Estimates from a network trained on simulations for real and hypothetical materials

Formula & Symmetry & Functional & Remark & Result \\
\hline
orthorhombic ScSi(010)/cubic ScNiSb(110) & - & ML-r²SCAN+rVV10 with HSE06 band edges & this method failed a lab check & n-SBH 0.36 eV \\
SrN12C2 & Imma & ML-HSE06 & - & estimated energy gap 4.95 eV \\